ML-r2SCAN meta-GGA predicts that crystalline Ta3ZrC4 on amorphous HfSiO4 with 2 O/nm² between them (remark: a learned potential made the glass) has a rigid work of separation of 2.41 J m⁻².
ML-r2SCAN meta-GGA gives Ba6Ir(CCl2)2Cl3 (P2_12_12, #18) a CBM effective mass of 2.38 m₀.
ML-r2SCAN meta-GGA gives an intermetallic W5Nb3(321) slab (I4/mcm, #140) a specific surface energy of 3.31 J m⁻².
ML-r²SCAN+rVV10 with HSE06 band edges predicts that dicalcium germanide (100) (Pnma) grown on nickel fluoride (100) (P4_2/mnm) has a band offset VBM(Ca2Ge) − VBM(NiF2) of 3.99 eV.
ML-r2SCAN meta-GGA predicts that an intermetallic ZrPtCuZn(211) slab (F-43m, #216) has a specific surface energy of 1.68 J m⁻².
ML-r²SCAN, quasi-harmonic to first order gives GdVO4 (I41/amd) a direction-averaged linear expansion coefficient αL(300 K) computed with the r2SCAN functional of 3.7 ppm/K.
ML-r2SCAN meta-GGA gives an intermetallic Zr4MnNi(110) slab (I422, #97) a work function Φ of 3.40 eV.
ML-r2SCAN meta-GGA gives an intermetallic FeIr8(105) slab (I4/mmm, #139) an E_ads(H) from r2SCAN of -0.61 eV.
ML-r2SCAN meta-GGA predicts that intermetallic Zr5HgIn4 (P4/mmm, #123) has a plasma energy ħω_p of 4.41 eV.
ML-r2SCAN meta-GGA gives the tungsten–tantalum anti-site defect pair in intermetallic TaW (Pmma, #51) (charge: 0) an energy cost of swapping two nearby atoms of 0.13 eV.
ML-r²SCAN+rVV10 with HSE06 band edges predicts that a copper germanide (001) (Pmmn) contact to praseodymium oxyiodide (001) (P4/nmm) (remark: this method failed a lab check; 4f levels left out) has a φBn of 1.70 eV.
ML-DD-RSH-CAM gives Li on Cd's site in Na6CdCl8 (Fm-3m) (remark: further charges may be stable) an ε(0/-) − Ev of 2.24 eV.
ML-r²SCAN with HSE06's shift predicts that amorphous GeTeS (atomic ratio Ge:Te:S = 41:44:15) (remark: a learned potential made the glass; this method failed a lab check) has an estimated Tauc bandgap Eg of 0.52 eV.
ML-r²SCAN+rVV10 predicts that La6In4Sb2Pt7 (P-62m, #189) has a plasma energy ħω_p of 2.64 eV.
ML-r2SCAN meta-GGA predicts that a Mn2ZnCd2Hg4Rh(411) slab (Ima2, #46) has a work function Φ of 4.17 eV.
ML-r2SCAN meta-GGA gives amorphous SiO2/HfO2 with an oxide layer of 75% Mg and 25% Sc (remark: a learned potential made the glass; this method failed a lab check; the HfO2 is largely crystalline) a gate threshold voltage shift of -0.312 V.